Calculated results with some random noise added

## α-GaN, In_Ga substitutional defect as a nearest neighbour of Mn on the Ga sublattice
approximate HSE06 results
transition level below conduction band (+1/0): 2.8 eV